A fitted model's guesses for real and hypothetical materials

Q: What does ML-r²SCAN+rVV10 give for hexagonal silver aluminate (10-10)/cubic zinc selenide (110) (remark: this method failed a lab check)?
A: The work of separation is 0.49 J m⁻².

Q: What does ML-DD-RSH-CAM give for Be on B's site in Al7BN8 (Cm) (remark: further charges may be stable)?
A: The E(-/0) - E_VBM is 1.36 eV.

Q: What does ML-r2SCAN meta-GGA give for a (01-12)-oriented surface of ZnMn2As2 (#164)?
A: The specific surface energy is 0.62 J m⁻².

Task: estimate the ML-HSEsol result for LaTa2O5N (#7).
Answer: predicted bandgap 3.58 eV

Q: What does ML-r²SCAN with HSE06's shift give for melt-quenched amorphous lanthanum zirconium oxide (La0.74Zr0.26O1.63) (remark: a learned potential made the glass; this method failed a lab check)?
A: The predicted optical band gap (Tauc) is 5.09 eV.

Task: estimate the ML-HSE06 with spin–orbit coupling result for the junction between Ga0.5In0.5Sb and indium arsenide grown on In0.375Al0.625Sb(001) (remark: this method failed a lab check).
Answer: VBO (In0.5Ga0.5Sb − InAs) 0.40 eV

Task: estimate the ML-r2SCAN meta-GGA result for SrSc2NiTe5 (#8).
Answer: predicted bandgap 0.00 eV

Q: What does ML-r²SCAN+rVV10 give for Si10H13C10SN3 (#2)?
A: The predicted bandgap is 3.29 eV.